1. a-Ga₀.₄₇Al₀.₄₁La₀.₁₂O₁.₅: ML-r2SCAN+rVV10 (remark: a learned potential made the glass) ρ 4.57 g/cc